Values estimated by a neural network for known or invented materials (not first-principles results).

Calculations on glassy Si0.67B0.17Mg0.16O1.108N0.431 with ML-r2SCAN+rVV10 (remark: a learned potential made the glass) yield a modulus of elasticity of 102 GPa.

Calculations on glassy 89ZrO2·11ZnO with ML-r2SCAN+rVV10 (remark: a learned potential made the glass) yield a modulus of elasticity of 137 GPa.

With ML-r2SCAN+rVV10, we obtain for amorphous Fe67Mg33 oxide (remark: a learned potential made the glass) a modulus of elasticity of 110 GPa.

With ML-r2SCAN+rVV10, we obtain for glassy Ge27Te59S14 (remark: a learned potential made the glass) a modulus of elasticity of 20.2 GPa.

Calculations on glassy Al69N31 (2.742 g/cc) with ML-r2SCAN+rVV10 (remark: a learned potential made the glass) yield a modulus of elasticity of 203 GPa.

With ML-r2SCAN+rVV10, we obtain for amorphous Al77Hf23 oxynitride with 21% N (remark: a learned potential made the glass) a modulus of elasticity of 169 GPa.

Calculations on amorphous Zn51Si49 oxynitride with 16% N with ML-r2SCAN+rVV10 (remark: a learned potential made the glass) yield a modulus of elasticity of 92 GPa.

Calculations on amorphous Al52Te18Zr17Co13 oxide with ML-r2SCAN+rVV10 (remark: a learned potential made the glass) yield a modulus of elasticity of 113 GPa.

Calculations on glassy Fe57Ni21Y8Te14 with ML-r²SCAN (remark: a learned potential made the glass; the modulus is about 15% above a fully relaxed glass's) yield a modulus of elasticity of 88 GPa.

With ML-r²SCAN, we obtain for melt-quenched amorphous Mg58Co24Fe12W6 (remark: a learned potential made the glass; the modulus is about 15% above a fully relaxed glass's) a modulus of elasticity of 66 GPa.

Calculations on amorphous Zr65Nb35 oxynitride with 7% N with ML-r2SCAN+rVV10 (remark: a learned potential made the glass) yield a modulus of elasticity of 124 GPa.

With ML-r2SCAN+rVV10, we obtain for glassy Hf0.84Sc0.16O0.245N1.117 (remark: a learned potential made the glass) a modulus of elasticity of 170 GPa.

Calculations on glassy 51.2SrO·22Ta2O5·26.8SiO2 with ML-r2SCAN+rVV10 (remark: a learned potential made the glass) yield a modulus of elasticity of 66 GPa.

With ML-r2SCAN+rVV10, we obtain for glassy B26C30H44 (2.374 g/cc) (remark: a learned potential made the glass) a modulus of elasticity of 338 GPa.

Calculations on glassy Si31C10N27H32 (2.658 g/cc) with ML-r2SCAN+rVV10 (remark: a learned potential made the glass) yield a modulus of elasticity of 193 GPa.

Calculations on glassy B46N17H37 (2.563 g/cc) with ML-r2SCAN+rVV10 (remark: a learned potential made the glass) yield a modulus of elasticity of 398 GPa.

With ML-r2SCAN+rVV10, we obtain for glassy 38.3Ta2O5·28.3Ga2O3·33.3TiO2 (remark: a learned potential made the glass) a modulus of elasticity of 94 GPa.

With ML-r²SCAN, we obtain for melt-quenched amorphous Fe62Co29B9 (remark: a learned potential made the glass; the modulus is about 15% above a fully relaxed glass's) a modulus of elasticity of 158 GPa.

With ML-r2SCAN+rVV10, we obtain for amorphous Zr25As21Se3Te51 (remark: a learned potential made the glass) a modulus of elasticity of 29.4 GPa.

With ML-r2SCAN+rVV10, we obtain for glassy 63.5ZnO·19.8In2O3·16.8SnO2 (remark: a learned potential made the glass) a modulus of elasticity of 105 GPa.

With ML-r2SCAN+rVV10, we obtain for amorphous C42N27Si21O10 at 3.464 g/cm³ (remark: a learned potential made the glass) a modulus of elasticity of 423 GPa.

With ML-r2SCAN+rVV10, we obtain for amorphous Si12Sn75Se13 (remark: a learned potential made the glass) a modulus of elasticity of 46.1 GPa.

With ML-r2SCAN+rVV10, we obtain for amorphous Y46Ta40Si14 oxide (remark: a learned potential made the glass) a modulus of elasticity of 101 GPa.

With ML-r2SCAN+rVV10, we obtain for amorphous Si53La47 oxynitride with 44% N (remark: a learned potential made the glass) a modulus of elasticity of 99 GPa.

With ML-r2SCAN+rVV10, we obtain for glassy Si14C80H6 (2.629 g/cc) (remark: a learned potential made the glass) a modulus of elasticity of 302 GPa.

With ML-r2SCAN+rVV10, we obtain for amorphous Si56Ca27Al17 oxide (remark: a learned potential made the glass) a modulus of elasticity of 73 GPa.

With ML-r²SCAN, we obtain for melt-quenched amorphous Ti59Hf41 (remark: a learned potential made the glass; the modulus is about 15% above a fully relaxed glass's) a modulus of elasticity of 84 GPa.

Calculations on amorphous Sn51Zn31Ge18 oxide with ML-r2SCAN+rVV10 (remark: a learned potential made the glass) yield a modulus of elasticity of 109 GPa.

With ML-r2SCAN+rVV10, we obtain for glassy Si51S49 (remark: a learned potential made the glass) a modulus of elasticity of 32.4 GPa.

Calculations on glassy Si0.59Ba0.23B0.18O1.201N0.319 with ML-r2SCAN+rVV10 (remark: a learned potential made the glass) yield a modulus of elasticity of 62 GPa.

Calculations on glassy Hf0.78W0.12Al0.1O1.584N0.324 with ML-r2SCAN+rVV10 (remark: a learned potential made the glass) yield a modulus of elasticity of 142 GPa.

Calculations on melt-quenched amorphous Cu37Fe35B28 with ML-r²SCAN (remark: a learned potential made the glass; the modulus is about 15% above a fully relaxed glass's) yield a modulus of elasticity of 151 GPa.